compound, space group, case, functional, defect formation energy [eV]
CaLaMgTaO6, "P-1, no. 2", "neutral O vacancy, O-rich", ML-DFT (r2SCAN), 7.0
Tm2S3, "R-3c, no. 167", "neutral S vacancy, S-rich", ML-r2SCAN+rVV10, 5.2
Sc7Nb2N9, R-3m, "neutral N vacancy, N-rich", ML-DFT (r2SCAN), 3.4
SrGaSi4N7, "P63mc, no. 186", "neutral Si vacancy, Si-rich", ML-DFT (r2SCAN), 9.1
Sc4RaIn5, "P4/mmm, no. 123", "neutral In vacancy, In-rich", ML-DFT (r2SCAN), 1.4
K2Cu3(SeO3)4, C2/m, "neutral O vacancy, O-rich", ML-r2SCAN+U, 1.9
SrCa6O(PO4)4, "R-3m, no. 166", "neutral O vacancy, O-rich", ML-DFT (r2SCAN), 4.8
Ga3SbSe3, "R3m, no. 160", "neutral Se vacancy, Se-rich", ML-r2SCAN+rVV10, 2.5
ZrPdAuZn, "F-43m, no. 216", "neutral Au vacancy, Au-rich", ML-DFT (r2SCAN), 1.2
YNi2In, Pmma, "neutral Y vacancy, Y-rich", ML-DFT (r2SCAN), 3.2
Zr2CuGe, "P21/m, no. 11", "neutral Ge vacancy, Ge-rich", ML-DFT (r2SCAN), 3.6
CaAgO2, "P4/mmm, no. 123", "neutral O vacancy, O-rich", ML-DFT (r2SCAN), 1.5